Calculated results with some random noise added

At the approximate HSE level, the Hᵢ–O_S center in 2H-tungsten disulfide shows a binding energy (positive if they attract) (O_S(0) + H_i(+1) → O_S–H_i(+1)) of 0.57 eV. According to approximate HSE, the Y_Hf–Ta_Hf center in monoclinic hafnium oxide (P2₁/c, No. 14) has a binding energy (positive if they attract) (Ta_Hf(+1) + Y_Hf(0) → Ta_Hf–Y_Hf(+1)) of 0.6 eV. At the approximate HSE level, Ca on La's site next to interstitial H in rhombohedral LaAlO3 (R-3c) shows a binding energy (positive if they attract) (Ca_La(-1) + H_i(+1) → Ca_La–H_i(0)) of 0.44 eV. At the approximate HSE level, O on N's site next to interstitial H in Si2N2O (Cmc21) shows a binding energy (positive if they attract) (between neutral defects) of 4.18 eV. At the approximate HSE level, the Pt_Si–In_Si center in diamond cubic silicon (Fd-3m, No. 227) shows a binding energy (positive if they attract) (Fermi level at the valence band's top) of 1.31 eV. According to approximate HSE, Si on B's site next to a vacancy of N in BN (F-43m) (remark: v_N can rearrange into a lower defect) has a binding energy (positive if they attract) (Si_B(0) + v_N(-1) → Si_B–v_N(-1)) of 6.43 eV. At the approximate HSE level, Al on Hf's site next to La on Zr's site in HfZrO4 (Pc) (an ordered alloy) (remark: Al_Hf–La_Zr can rearrange into a lower defect) shows a binding energy (positive if they attract) (Fermi level at the conduction band's bottom) of 0.23 eV. According to approximate HSE, Ga on Ti's site next to Ga on Ti's site in rutile TiO2 (P42/mnm) (remark: sensitive to the host's soft mode; Ga_Ti–Ga_Ti can rearrange into a lower defect) has a binding energy (positive if they attract) (between neutral defects) of -0.14 eV. According to approximate HSE, the Mg_Al–C_Al center in alpha-alumina has a binding energy (positive if they attract) (Fermi level at mid-gap) of 0.72 eV. According to approximate HSE, the N_O–Ga_Sn center in tetragonal rutile tin dioxide (remark: Ga_Sn–N_O(+3) has rearranged away from the named sites; N_O(+4) may not be converged; the host may rearrange around N_O(+4)) has a binding energy (positive if they attract) (Ga_Sn(-1) + N_O(+4) → Ga_Sn–N_O(+3)) of 3.9 eV. At the approximate HSE level, the S_C–B_C center in 4H-silicon carbide shows a binding energy (positive if they attract) (B_C(-1) + S_C(+2) → B_C–S_C(+1)) of 0.93 eV. According to approximate HSE, the V_Ga–Sc_Ga center in wurtzite gallium nitride (remark: Sc_Ga–v_Ga can rearrange into a lower defect) has a binding energy (positive if they attract) (Fermi level at the valence band's top) of -0.12 eV. At the approximate HSE level, the Ti_Mg–Sc_Mg center in rock-salt magnesium oxide shows a binding energy (positive if they attract) (Fermi level at the valence band's top) of -0.69 eV. According to approximate HSE, the Ge_C–B_C center in carbon (Fd-3m, No. 227) has a binding energy (positive if they attract) (B_C(-1) + Ge_C(0) → B_C–Ge_C(-1)) of -1.02 eV. At the approximate HSE level, the N_O–Mg_Cu center in cuprite cuprous oxide (remark: Mg_Cu–N_O(0) has rearranged away from the named sites) shows a binding energy (positive if they attract) (between neutral defects) of 2.01 eV. According to approximate HSE, Ge on Zr's site next to Y on Zr's site in monoclinic ZrO2 (P21/c) has a binding energy (positive if they attract) (Ge_Zr(+1) + Y_Zr(-1) → Ge_Zr–Y_Zr(0)) of 0.4 eV. At the approximate HSE level, the Sn_Si–Hf_Si center in α-quartz silica (P3₂21, No. 154) shows a binding energy (positive if they attract) (Hf_Si(0) + Sn_Si(0) + h⁺ → Hf_Si–Sn_Si(+1)) of 0.35 eV. According to approximate HSE, Na on Sr's site next to a vacancy of O in tetragonal SrTiO3 (I4/mcm) (remark: sensitive to the host's soft mode; the perfect host can distort, which the reference lacks) has a binding energy (positive if they attract) (between neutral defects) of 2.83 eV. At the approximate HSE level, Hf on Si's site next to O on N's site in beta-Si3N4 (P63/m) shows a binding energy (positive if they attract) (Hf_Si(0) + O_N(+1) → Hf_Si–O_N(+1)) of 0.81 eV. At the approximate HSE level, the V_P–V_Ga center in zinc-blende gallium phosphide (F-43m, No. 216) (remark: v_Ga can rearrange into a lower defect; v_P can rearrange into a lower defect) shows a binding energy (positive if they attract) (v_Ga(-3) + v_P(+1) → v_Ga–v_P(-2)) of 2.05 eV. According to approximate HSE, the Ti_Al–S_N center in w-aluminum nitride has a binding energy (positive if they attract) (S_N(+1) + Ti_Al(-1) → S_N–Ti_Al(0)) of 1.62 eV. At the approximate HSE level, the N_O–As_Ge center in rutile germanium dioxide (remark: As_Ge–N_O(+4) has rearranged away from the named sites; As_Ge–N_O(+4) may not be converged) shows a binding energy (positive if they attract) (As_Ge(+1) + N_O(+3) → As_Ge–N_O(+4)) of -0.26 eV. According to approximate HSE, F on O's site next to P on Si's site in ZrSiO4 (I41/amd) has a binding energy (positive if they attract) (between neutral defects) of 2.37 eV. At the approximate HSE level, the Liᵢ–N_As center in zinc-blende gallium arsenide (F-43m, No. 216) shows a binding energy (positive if they attract) (N_As(0) + Li_i(+1) → N_As–Li_i(+1)) of -0.16 eV. According to approximate HSE, P on Si's site next to Sn on Ge's site in zinc-blende SiGe (F-43m) (an ordered alloy) (remark: P_Si–Sn_Ge(+1) can rearrange into a lower defect; P_Si(+1) can rearrange into a lower defect; Sn_Ge(0) can rearrange into a lower defect) has a binding energy (positive if they attract) (Fermi level at the conduction band's bottom) of 0.09 eV.